Estimates, from a fitted model

For each compound: ML-estimated formation energy [eV/atom]; ML-estimated volume per atom [Å^3]; ML-estimated shear modulus [GPa]; ML-estimated θ_D [K]; ML-estimated thermal conductivity κ [W/(m K)]
MoSb: -0.07 19.5 79 344 33.9
Fe2F5: -2.50 12.7 31 391 3.65
BMo<sub>3</sub>: -0.26 12.9 150 547 38.6
Zr<sub>2</sub>In: -0.39 22 51 298 14.9
Na<sub>3</sub>InN<sub>2</sub>: -0.15 15.4 34 382 4.61
CaNiF<sub>3</sub>: -3.05 12.2 40 423 3.64
Sr<sub>7</sub>H<sub>12</sub>Br<sub>2</sub>: -0.94 16.7 26 330 2.17
Rb<sub>2</sub>HfO<sub>3</sub> (#15): -2.78 19.2 24 254 1.67
Rb<sub>3</sub>B<sub>7</sub>: 0.00 17.5 37 416 15.2
Sb0.23As1.77: -0.01 23 29 257 1.89
Cr2Cs2O7: -1.97 19.5 8.0 182 1.32
Tm3In: -0.39 27 30 191 10.3
Cs<sub>3</sub>CuBr<sub>5</sub>: -1.56 39 5.1 110 0.61
GaK: -0.18 34 8 194 2.54
Al<sub>3</sub>C: -0.13 13.4 75 665 33.0
AlBrO: -2.54 18.4 27 321 5.6
K<sub>3</sub>CoF<sub>6</sub> (tripotassium hexafluorocobaltate): -2.74 15.9 17 311 1.68
KFeTe<sub>2</sub> (#61): -0.58 32 9 157 1.93
Ga<sub>3</sub>In: -0.04 21 17 193 54
Rb3SnIBr6: -1.44 37 5.5 117 0.386
TbAl<sub>8</sub>H<sub>4</sub>: -0.17 14.2 42 476 24.5
STl2Y: -0.96 25 18 154 21.2
MoEuO<sub>4</sub>: -2.76 13.9 41 349 3.94
InHoO<sub>3</sub>: -2.93 13.9 65 407 9.5
RbGd: 0.14 54 4.5 104 5.3
AlHO: -2.04 10.3 52 698 13.2
In<sub>2</sub>Al: 0.01 23 11 168 96
P<sub>2</sub>PbW<sub>3</sub>O<sub>15</sub>: -2.20 13.4 42 334 2.02
MgCu<sub>3</sub>: -0.09 13.4 38 322 202
Ga(HO)3: -1.48 8.0 38 524 3.95
SnAg: -0.01 22 20 187 55
Na<sub>2</sub>H<sub>2</sub>MoO<sub>5</sub> (#4): -1.80 12.8 16 340 1.96